Estimated by a model fitted to DFT

With estimated HSE06, we obtain for the Fe_i–V_Mo center in 2H-MoS2 a pair binding energy (positive means attraction) for (V_Mo–Fe_i)^• formed from V_Mo′ + Fe_i^•• of 2.19 eV.

Calculations on the O_i–Be_Si center in alpha-quartz SiO2 with ML-predicted HSE06 yield a pair binding energy (positive means attraction) for (Be_Si–O_i)′′′′ formed from Be_Si′′ + O_i′′ of -2.61 eV.

With ML-predicted HSE06, we obtain for a defect pair of a vanadium interstitial and a La dopant on a Ga site in monoclinic Ga2O3 a pair binding energy (positive means attraction) for (La_Ga–vanadium_i)^× formed from La_Ga^× + vanadium_i^× of 0.24 eV.

With ML-predicted HSE06, we obtain for the C_O–Ba_Zr center in monoclinic ZrO2 (space group P21/c, No. 14) (remark: shallow levels aren't counted) a (2-/4-) thermodynamic transition level above the valence band edge of 4.21 eV.